Compound, Symmetry, System, Functional, Remark, Result
tantalum phosphide (103)/Ba2ZnN2(001), -, -, ML-r2SCAN+rVV10 with HSE06 band edges, this method failed a lab check, φ_Bn 0.94 eV
hafnium germanate (112) (scheelite type)–molybdenum(110) interface, -, -, ML-r2SCAN+rVV10 with HSE06 band edges, -, φ_Bn 2.30 eV
Hg0.3125Mg0.6875Se0.75Te0.25/Zn0.5625Cd0.1875Mg0.25Se heterostructure (substrate: InP(001)), -, -, ML-HSE06 + SOC, this method failed a lab check, conduction band lineup (second layer measured from the first layer) 0.33 eV
B-terminated zirconium diboride (0001) (aluminium diboride type)–chromium(110) interface, -, -, ML-r2SCAN+rVV10, this method failed a lab check, interface separation energy 5.83 J/m²
orthorhombic Ba3RhO5, "Immm, no. 71", -, ML-DFT (PBEsol), -, bulk elastic modulus 106 GPa
Mn3SnGeP7, Pm, -, ML-r2SCAN meta-GGA, -, bulk elastic modulus 84 GPa
antimony telluride (0001)/beryllium oxide (11-20) heterojunction, -, -, ML-r2SCAN+rVV10 with HSE06 band edges, -, valence band lineup (film measured from the substrate) 3.77 eV
monoclinic Zn4(P2Se6)3, "C2/m, no. 12", -, ML-r2SCAN+rVV10, -, m_e* 1.15 m_0
amorphous Ag52Si20Mo14W14 oxide, -, -, ML-r2SCAN+rVV10, a learned potential made the glass, density 6.18 g/cc
tetragonal LiIn5Se8, "P-42m, no. 111", Sr atom occupying a Li lattice site (Sr_Li), ML-HSE06 hybrid DFT, further charges may be stable, (0/1+) donor level above the valence band 1.64 eV
SiGe2Pb3C6, I-42d, (102) surface, ML-r2SCAN meta-GGA, -, ionization potential (IP) 4.68 eV
La2CdPtO6, P21/c, "Pt on Cd's site, in the growth that favours it most", ML-r2SCAN with HSE06 band edges, further charges may be stable, defect formation energy at mid-gap 1.50 eV